Within ML-HSE06 + SOC, the junction between In₀.₀₆₂₅Al₀.₉₃₇₅As₀.₁₈₇₅Sb₀.₈₁₂₅ and AlSb on InAs(110) (remark: this method failed a lab check) is found to have an electron barrier from the first layer into the second of -0.02 eV.
Within ML-HSE06 + SOC, the junction between In₀.₇₅Ga₀.₂₅As₀.₄₃₇₅P₀.₅₆₂₅ and AlAs₀.₇₅Sb₀.₂₅ on InP(001) (remark: this method failed a lab check) is found to have an electron barrier from the first layer into the second of 0.57 eV.
Within ML-HSE06 + SOC, the junction between Al₀.₁₈₇₅Ga₀.₈₁₂₅As₀.₇₅P₀.₂₅ and Si₀.₉₀₆₂₅Ge₀.₀₉₃₇₅ on InP(001) (remark: this method failed a lab check) is found to have an electron barrier from the first layer into the second of -0.61 eV.
Ge/Si0.40625Ge0.5625Sn0.03125 on Si(110) was studied in ML-HSE06 + SOC (remark: this method failed a lab check), where its electron barrier from the first layer into the second equals -0.11 eV.
Within ML-HSE06 + SOC, the junction between In₀.₆₈₇₅Ga₀.₃₁₂₅As and In₀.₁₂₅Al₀.₈₇₅As₀.₄₃₇₅Sb₀.₅₆₂₅ on AlP₀.₇₅Sb₀.₂₅(001) (remark: this method failed a lab check) is found to have an electron barrier from the first layer into the second of 0.57 eV.
Within ML-HSE06 + SOC, the junction between Al₀.₈₇₅Ga₀.₁₂₅P and In₀.₂₅Al₀.₇₅P on InP(001) (remark: this method failed a lab check) is found to have an electron barrier from the first layer into the second of 0.16 eV.
the junction between In₀.₃₁₂₅Ga₀.₆₈₇₅As and In₀.₂₅Al₀.₆₂₅Ga₀.₁₂₅P on GaAs(001) was studied in ML-HSE06 + SOC (remark: this method failed a lab check), where its electron barrier from the first layer into the second equals 0.28 eV.
Within ML-HSE06 + SOC, Si0.15625Ge0.84375/AlAs0.375P0.625 on Si(001) (remark: this method failed a lab check) is found to have an electron barrier from the first layer into the second of -0.33 eV.